Within an ML model of the study of adsorption in HSE06 (starting from r2SCAN+rVV10's structures), the (112) facet of Mg7Si14Ir3Pd4 (P-4m2) is found to have a CO adsorption energy (HSE06) of -1.30 eV. Within ML-r2SCAN meta-GGA, a neutral vacant calcium site in CaSi (calcium monosilicide) (Cmcm) (Ca-rich) is found to have a defect formation enthalpy ΔHf of 2.20 eV. Within ML-r2SCAN meta-GGA, the (100) surface of AuInSn (F-43m) is found to have a work function φ of 4.37 eV. Within ML-r2SCAN+rVV10, Cmcm YSi(001) on P63/m Si3N4(11-20) (remark: this method failed a lab check) is found to have an interfacial work of separation of 2.61 J/m^2. In0.125Al0.25Ga0.625N/Al0.375Ga0.625N on GaN(0001) was studied in ML-HSE06+SOC (remark: this method failed a lab check), where its ΔEv (In0.125Al0.25Ga0.625N relative to Al0.375Ga0.625N) equals 0.23 eV. The (011) surface of SrHf2O5 (Fddd) was studied in ML-r2SCAN meta-GGA, where its γ_surf equals 1.05 J/m^2. Within ML-r2SCAN meta-GGA, Ni4Re2Ac2Ge3O20 (P312) is found to have a predicted energy band gap of 1.02 eV. The (10-11) facet of SrGa2O4 (strontium gallate) (R3) was studied in ML-DFT (PBEsol), where its ionization potential (IP) equals 5.32 eV.